ML-r2SCAN+rVV10 predicts that ScLiFr2Br6 (space group Fm-3m) has an electron effective mass of 4.0 electron masses. ML-r2SCAN+rVV10 predicts that ZnS2O6F2 (space group R-3) (T/K = 300) has an isotopically pure lattice thermal conductivity of 1.70 W/(m K).